Properties predicted by machine learning for real and hypothetical materials (not first-principles results)

ML-r²SCAN run on PdRe2O8 (No. 81), at 300 K finished: κ_L (isotopically pure) = 1.72 W/(m K)
ML-r²SCAN run on Cd2ScAsO6 (No. 14), temperature: 300 finished: average lattice thermal conductivity κ_L at 300 K without isotope scattering (Boltzmann transport equation, r2SCAN) = 4.1 W/(m K)
ML-r²SCAN run on AlSbO4 (No. 109), at 300 K finished: κ_L (isotopically pure) = 30.6 W/(m K)
ML-r²SCAN run on ZnAl2O4 (Fd-3m) finished: average lattice thermal conductivity κ_L at 300 K without isotope scattering (Boltzmann transport equation, r2SCAN) = 30.4 W/(m K)
ML-r²SCAN run on NbYO4 (P21/c), at 300 K finished: κ_L (isotopically pure) = 3.17 W/(m K)
ML-r²SCAN run on Li2CeAs2 (P-3m1) finished: average lattice thermal conductivity κ_L at 300 K without isotope scattering (Boltzmann transport equation, r2SCAN) = 10.4 W/(m K)
ML-r²SCAN run on LiWSbO6 (No. 46) finished: average lattice thermal conductivity κ_L at 300 K without isotope scattering (Boltzmann transport equation, r2SCAN) = 5.0 W/(m K)
ML-r²SCAN run on ScB3N4 (No. 215), temperature: 300 finished: average lattice thermal conductivity κ_L at 300 K without isotope scattering (Boltzmann transport equation, r2SCAN) = 37 W/(m K)
ML-r²SCAN run on RbNbMo2Si6N12 (P-62m), temperature: 300 finished: average lattice thermal conductivity κ_L at 300 K without isotope scattering (Boltzmann transport equation, r2SCAN) = 75 W/(m K)
ML-r²SCAN+rVV10 run on FeWSeO6 (No. 18), at 300 K finished: κ_L (isotopically pure) = 2.11 W/(m K)
ML-r²SCAN+rVV10 run on Fr2NiP2 (No. 63), temperature: 300 finished: average lattice thermal conductivity κ_L at 300 K without isotope scattering (Boltzmann transport equation, r2SCAN) = 0.97 W/(m K)
ML-r²SCAN run on TlTiSbO6 (No. 149) finished: average lattice thermal conductivity κ_L at 300 K without isotope scattering (Boltzmann transport equation, r2SCAN) = 6.5 W/(m K)
ML-r²SCAN+rVV10 run on Ca(H2PO2)2 (No. 15), at 300 K finished: κ_L (isotopically pure) = 2.33 W/(m K)
ML-r²SCAN run on Ag4Mo5O17 (No. 2) finished: average lattice thermal conductivity κ_L at 300 K without isotope scattering (Boltzmann transport equation, r2SCAN) = 0.79 W/(m K)
ML-r²SCAN run on Ag2AlBSe4 (No. 82), at 300 K finished: κ_L (isotopically pure) = 0.69 W/(m K)
ML-r²SCAN run on Zn2PtO4 (I-4), temperature: 300 finished: average lattice thermal conductivity κ_L at 300 K without isotope scattering (Boltzmann transport equation, r2SCAN) = 18.2 W/(m K)
ML-r²SCAN run on BaTcO3 (No. 221) finished: average lattice thermal conductivity κ_L at 300 K without isotope scattering (Boltzmann transport equation, r2SCAN) = 12.8 W/(m K)
ML-r²SCAN+rVV10 run on BaAg2GeS4 (No. 152), at 300 K finished: κ_L (isotopically pure) = 0.65 W/(m K)
ML-r²SCAN run on NaScSiH20C16O6 (No. 2) finished: average lattice thermal conductivity κ_L at 300 K without isotope scattering (Boltzmann transport equation, r2SCAN) = 1.12 W/(m K)
ML-r²SCAN run on Ca2SiO4 (No. 62) finished: average lattice thermal conductivity κ_L at 300 K without isotope scattering (Boltzmann transport equation, r2SCAN) = 7.4 W/(m K)
ML-r²SCAN+rVV10 run on Cr4Cu2B2TeS9 (C2) finished: average lattice thermal conductivity κ_L at 300 K without isotope scattering (Boltzmann transport equation, r2SCAN) = 5.5 W/(m K)
ML-r²SCAN run on KZn3AuO5 (No. 8), temperature: 300 finished: average lattice thermal conductivity κ_L at 300 K without isotope scattering (Boltzmann transport equation, r2SCAN) = 6.8 W/(m K)
ML-r²SCAN run on Zr3TiO8 (No. 2), at 300 K finished: κ_L (isotopically pure) = 4.7 W/(m K)
ML-r²SCAN run on Er2Sn2Se7 (No. 227) finished: average lattice thermal conductivity κ_L at 300 K without isotope scattering (Boltzmann transport equation, r2SCAN) = 1.29 W/(m K)